Estimates for ideal, clean interfaces

- cubic NaF(100)/orthorhombic BaCO3(001) junction: surrogate r²SCAN+rVV10 W_sep 0.4 J/m^2